Estimates, from a fitted model

compound | ML-estimated bandgap [eV]
PbS₂O₅ 4.25
Te2As2S 0.89
Ag₃Co₃LiKS₇ 0.90
AuNbSr₂O₆ (#87) 2.32
Pb₂SnMgNa₂S₆ 1.94
La2In0.3267Y0.0033SbO5 3.44
Rb₂Mo₃S₀.₃Se₂.₇O₁₆ 3.12
Pb₅ZrCs₆F₂₀ 4.91
Te₀.₄₅PbSe₀.₂₈S₀.₂O₀.₀₇ 0.41
Mg₂K₄Cs₂O₅ 3.67
RbIn₀.₁Al₀.₉O₂ 5.52
Ca₀.₆Sr₀.₄In₂O₄ 3.83
MgAs₂N₂ (#129) 2.17
TaLaS₄ 1.36
Co₁.₀₄Al₁.₉₆O₄ 3.80
Al₀.₈In₀.₂Te₃ 0.99